Within ML-r2SCAN and r2SCAN+rVV10, AgHg₂BS₄ [P3̄m1] is found to have a total (electronic + ionic) dielectric constant of 13.7.
Within ML-r2SCANh, Hg₂Cd₂ZnTe₅ [I4̄m2] is found to have a total (electronic + ionic) dielectric constant of 14.1.
Zn₅Fe₂Sn₂GeS₁₂ [P4̄2m] was studied in ML-r2SCAN and r2SCAN+rVV10, where its total (electronic + ionic) dielectric constant equals 11.6.
Within ML-r2SCAN, SnGe₂O₆ [Pbcn] is found to have a total (electronic + ionic) dielectric constant of 12.9.
Mn₁₂Nb₆AlNi₃O₃₃ [P3̄c1] was studied in ML-r2SCAN+U, with HSE06's ε∞, where its total (electronic + ionic) dielectric constant equals 18.3.
BaCaYScO5 [P1] was studied in ML-r2SCANh, where its total (electronic + ionic) dielectric constant equals 19.8.
ZnCd3In2Te5Se2 [C2] was studied in ML-r2SCAN and r2SCAN+rVV10, where its total (electronic + ionic) dielectric constant equals 11.1.
BaZn3S4 [I-42m] was studied in ML-r2SCAN and r2SCAN+rVV10, where its total (electronic + ionic) dielectric constant equals 11.8.
Within ML-r2SCANh, Rb3Fe2Ni4Ag3Te9 [I-42m] is found to have a total (electronic + ionic) dielectric constant of 13.7.
Na₄Zn₂CdHgTe₅ [Cc] was studied in ML-r2SCAN and r2SCAN+rVV10, where its total (electronic + ionic) dielectric constant equals 13.4.
Within ML-r2SCAN+U and HSE06, La4Y2Sc5Si2O22 [R3] is found to have a total (electronic + ionic) dielectric constant of 23.3.
BeZnTeS [P4̄2₁m] was studied in ML-r2SCANh, where its total (electronic + ionic) dielectric constant equals 8.5.
Within ML-HSE06, TiSn3O8 [Immm] is found to have a total (electronic + ionic) dielectric constant of 19.5.
Within ML-r2SCAN and r2SCAN+rVV10, ThNBr [P4/nmm] is found to have a total (electronic + ionic) dielectric constant of 19.5.
Pb₂YSbO₆ [Fm3̄m] was studied in ML-r2SCAN+U and HSE06, where its total (electronic + ionic) dielectric constant equals 88.
Within ML-r2SCANh, Sr₃Sb₂O₆ [I4/mmm] is found to have a total (electronic + ionic) dielectric constant of 36.9.
Hf₁₅NbO₃₂ [P1] was studied in ML-r2SCAN and HSE06, where its total (electronic + ionic) dielectric constant equals 18.4.
Ca₂GeAt₃O₈ [Cm] was studied in ML-PBEsol+U, where its total (electronic + ionic) dielectric constant equals 17.8.
Within ML-r2SCAN and r2SCAN+rVV10, SiO₂N [Pm] is found to have a total (electronic + ionic) dielectric constant of 3.62.
Ba2HfOS3 [C2/m] was studied in ML-r2SCAN, where its total (electronic + ionic) dielectric constant equals 20.8.
LaGaTe3 [Pnma] was studied in ML-r2SCAN, where its total (electronic + ionic) dielectric constant equals 20.0.
Within ML-r2SCAN+U and HSE06, MnSnTeO₆ [P321] is found to have a total (electronic + ionic) dielectric constant of 10.8.
Cs2La2Sm4Te7N2 [P-1] was studied in ML-r2SCAN and r2SCAN+rVV10, where its total (electronic + ionic) dielectric constant equals 14.8.
Mn₃CuTe₃O₁₃ [P1̄] was studied in ML-r2SCAN+U and HSE06, where its total (electronic + ionic) dielectric constant equals 12.2.